Estimates, from a fitted model

Columns: ML-estimated Young modulus [GPa]; ML-estimated highest phonon frequency [cm⁻¹]
Y₃SnCo: 91 205
Ni₄Sb₅.₉₉Sn₆.₀₁: 113 210
Re3Ge6.38Ga0.62: 266 295
La2SrSn2: 62 146
Zr2Al0.15Sn0.85C: 205 564
LiSb₀.₉₄As₀.₀₆F₆: 36.6 668
Ir₁.₀₈Ge₀.₉₆Sn₀.₀₄: 177 274
Cu2SnO4: 147 683
Ti₂.₈Ni₂Sn₀.₂ (space group #136): 182 340
Ta₁.₉₁Fe₁.₀₉: 261 303
MnPBi2.55N0.45: 59 466
CaGa₂Te₄: 37.6 244
Cu₂Ga₀.₀₉Ge₀.₉₁Se₃: 55 287
Ga2Ni: 116 225
La₀.₆₈Ce₀.₃₂B₆: 299 1238
CaFe₂As₁.₆₅P₀.₃₅: 83 327